Rough figures, taken from calculations and perturbed at random

sapphire (alumina), complex of F incorporated on the O sublattice and Hf incorporated on the Al sublattice by approximate hybrid DFT (HSE06) (remark: some electrons of F_O–Hf_Al(-3) may be the host's own; some electrons of F_O–Hf_Al(-4) may be the host's own) => trap level E_t − E_v (−3/−4) 8.04 eV
baddeleyite-type hafnium oxide, complex of N incorporated on the O sublattice and Sc incorporated on the Hf sublattice by approximate hybrid DFT (HSE06) (remark: N_O–Sc_Hf(+3) has rearranged away from the named sites) => binding energy of the complex (> 0 is attractive) for (N_O–Sc_Hf)⁺³ formed from N_O⁺⁴ + Sc_Hf⁻¹ 1.26 eV